Machine-learning estimates, not calculations

Formula; Case; Method; Result
SiGe, ordered as zinc blende (the real alloy is random); Ta atom at an interstitial site carrying total charge +3; ML-r2SCAN; migration energy 1.86 eV
polar orthorhombic HfO2; N_i in the +3 charge state; ML-predicted r2SCAN; activation energy for migration 1.08 eV